| formula | symmetry | method | rms Fermi velocity [×10⁵ m/s] |
|---|---|---|---|
| MgHf₃C₂ | P6₃/mmc, hexagonal | ML-r2SCAN | 4.14 |
| AlNiAu | Pmma | ML-r2SCAN | 6.62 |
| Tb2Er4Cu8C3N2 | P4mm | ML-r2SCAN | 4.62 |
| Ru₂Pd₃Pt₂ | P1̄, triclinic | ML-r2SCAN | 2.94 |
| Ti₂RhZr₃ | Fddd, orthorhombic | ML-r2SCAN | 2.09 |
| Sr₂ScZr₃Sb₄ | P4̄m2, tetragonal | ML-r2SCAN+rVV10 | 3.29 |
| V₂Rh₂Au | P4/mbm, tetragonal | ML-r2SCAN | 2.57 |
| LaSi2Pd9 | R-3m | ML-r2SCAN | 4.71 |
| ordered Zr₂Sb₀.₅As₀.₅Si | P6̄m2, hexagonal | ML-r2SCAN | 3.97 |
| Ti5Zn4Al | P4/mmm | ML-r2SCAN | 4.52 |
| HfSc₃Al₂Ga₄Ge₂ | I4mm, tetragonal | ML-r2SCAN | 5.15 |
| Ir₂Ge₅ | C2/c, monoclinic | ML-r2SCAN | 5.02 |
| Rh3Pb2S2 | R-3m | ML-r2SCAN | 3.27 |
| InAu₅Zn₄ | P4/mmm, tetragonal | ML-r2SCAN | 13.0 |
| GaNi₃ | Imm2, orthorhombic | ML-r2SCAN | 3.41 |
| TbRhGe₂ | Immm, orthorhombic | ML-r2SCAN | 5.12 |
| VNb₃Ga₂C₂ | P3m1, trigonal | ML-r2SCAN | 4.31 |
| Y8Pb3CeTe4 | R-3m | ML-r2SCAN+rVV10 | 4.19 |
| Sc6ZnSe5 | C2/m | ML-r2SCAN | 4.81 |
| Tl2Pb3Se6 | C2/m | ML-r2SCAN+rVV10 | 4.04 |
| Cu₂MgSbS₄ | I4̄2m, tetragonal | ML-r2SCAN | 2.21 |
| La₁₂CuBi₆AuSe₄ | C2/m, monoclinic | ML-r2SCAN+rVV10 | 2.36 |
| Si₆Ag₂Pd₃Au | P6̄m2, hexagonal | ML-r2SCAN | 7.47 |
| ZnSi2Sn3 | Pn-3m | ML-r2SCAN | 6.55 |
| La6Rh3Pd | P21/m | ML-r2SCAN | 2.47 |
| Mg3Al8Ir2Pb2Au | P-1 | ML-r2SCAN | 6.53 |
| Mg₂Ni₆C | P4/mmm, tetragonal | ML-r2SCAN | 3.15 |
| Ta₂Ga₉Ag | P4/mmm, tetragonal | ML-r2SCAN | 6.19 |
| Pt₈Cu₂Al | C2/m, monoclinic | ML-r2SCAN | 2.73 |
| BaCu2Bi4 | I4/mmm | ML-r2SCAN | 7.84 |
| Ti₄AuC₂Y | P6̄m2, hexagonal | ML-r2SCAN | 2.68 |
| Pr₂Co₆Si₁₉ | C2/m, monoclinic | ML-r2SCAN | 3.29 |